ML estimates:

Al5 Ga20 Ir8 Lu5 (Amm2, No. 38), (010) surface plane by ML-r²SCAN -> r²SCAN adsorption energy of H -0.6 eV
amorphous 43.3PbO·39.8ZrO2·17Al2O3 by ML-r²SCAN+rVV10 (remark: a learned potential made the glass) -> Young's modulus E 68 GPa
IrSn2 deposited on 6H-SiC (000-1) by ML-r²SCAN -> interfacial energy 1.5 J m-2
a-Al0.6Ge0.4O1.46N0.16 on top of 4H-SiC by ML-r²SCAN with hybrid band edges (remark: a learned potential made the glass; this method failed a lab check) -> conduction-edge offset (barrier for electrons) 0.3 eV
As2 Se2 Te1 (C2/m, No. 12), (13-3) surface plane by ML-RPBE -> ΔE_ads(OOH) at the RPBE level 4.4 eV
cubic CsBr (110) deposited on cubic BaSnO3 (110) by ML-r²SCAN+rVV10 with HSE06 band edges -> valence-band edge of the film above that of the substrate 0.1 eV
ZrNCl monolayer/ZrSiSe by ML-r²SCAN+rVV10 -> work of separation without relaxation 0.2 J m-2
AuAlI6 (P-1) by ML-r²SCAN+rVV10 -> E_f -0.4 eV atom⁻¹
Pnnm CuSe2(101) on Fm-3m GeTe(110) by ML-r²SCAN+rVV10 (remark: this method failed a lab check) -> work per unit area to separate the interface into two free surfaces 0.5 J m-2
Fe9 Ir8 Rh4 Si3 (R-3m, No. 166) by ML-r²SCAN -> incompressibility 250 GPa
monolayer phosphorene on Pd(100) by ML-r²SCAN+rVV10 with HSE06 band edges (remark: this method failed a lab check) -> Schottky barrier Φn 0.5 eV
Os (0001)/K-terminated cubic perovskite-structured KMgF3 (001) stack by ML-r²SCAN+rVV10 with HSE06 band edges -> Schottky barrier Φn 6.1 eV
ordered CdSiAs0.5P1.5 (C2, No. 5), Si vacancy by ML-HSE (remark: further charges may be stable) -> trap level Et − Ev (+1/0) 0.7 eV
bcc Nb, isolated Rh impurity by ML-r²SCAN -> solution energy E_sol (elemental solute reference) -1.4 eV
Li1 O6 Os1 Y2 (P21/c, No. 14) by ML-r²SCAN -> average electron effective mass 4 m_e
CoH29C21N10O5 (P-1, No. 2) by ML-r²SCAN+rVV10 -> shear modulus 6 GPa
C16H12CdN6S4 (P21/c, No. 14) by ML-r²SCAN+rVV10 -> average electron effective mass 7 m_e
Co19 Ir1 Y4 (Imm2, No. 44), (152) surface plane by ML-RPBE -> E_ads(O) from RPBE -1.5 eV
P63/mmc Ti3Al(0001) on I41/amd HfSiO4(101) by ML-r²SCAN+rVV10 with HSE06 band edges (remark: this method failed a lab check) -> Schottky barrier Φn 2.4 eV
Ga1 Se2 (P1, No. 1), P dopant on a Se site by ML-HSE (remark: further charges may be stable) -> acceptor ionization energy (0/-1) 0.7 eV
h-BN monolayer/Ga (010) by ML-r²SCAN+rVV10 -> work of separation without relaxation 0.2 J m-2
Ca1 Hf1 O3 (Pnma, No. 62), (120) surface plane, from the bulk band edges by ML-r²SCAN -> ionisation energy 6.4 eV
C1 Ge1 Nb2 Sc1 (Cmcm, No. 63), (110) surface plane by an ML model of the study of adsorption in HSE06 (starting from r²SCAN+rVV10's structures) -> ΔE_O* (HSE06) -2.4 eV
β-Ga0.5Al1.5O3/β-AlGa0.5In0.5O3 heterojunction, strained to β-Al0.25Ga1.75O3 (001) by an ML model of a dielectric-dependent hybrid + SOC (remark: this method failed a lab check) -> conduction-band edge of the second layer above that of the first layer -1.2 eV
amorphous SiO2/HfO2 with an oxide layer of 75% Ba and 25% Nd by ML-r²SCAN (remark: a learned potential made the glass; this method failed a lab check; the HfO2 is largely crystalline) -> gate threshold voltage shift -1.20 V
In0.1875Al0.375Ga0.4375N/Ga0.125Al0.875N heterojunction, strained to GaN (0001) by ML-HSE06 + SOC (remark: this method failed a lab check) -> valence-band edge of the first layer above that of the second layer 0.4 eV
amorphous 75.8HfO2·24.2Al2O3 by ML-r²SCAN (remark: a learned potential made the glass) -> low-frequency dielectric constant 15
Hf1 K2 Se3 (C2/m, No. 12), (10-1) surface plane by ML-r²SCAN+rVV10 -> ionisation energy 4.9 eV
rhombohedral RbPrSe2 (0001) deposited on rhombohedral Bi2Te2Se (0001) by ML-r²SCAN+rVV10 with HSE06 band edges (remark: 4f levels left out) -> valence-band edge of the film above that of the substrate 1.0 eV
Bi1 Hg1 Mg2 Na7 O12 Te1 (C2, No. 5) by ML-r²SCAN -> shear modulus 48 GPa
Re (0001)/rock salt-structured BaO (001) stack by ML-r²SCAN+rVV10 with HSE06 band edges -> Schottky barrier Φn 1.0 eV
Hf7 S16 Sr2 (R-3, No. 148), Nb dopant on a Hf site by ML-HSE (remark: further charges may be stable) -> acceptor ionization energy (0/-1) 1.9 eV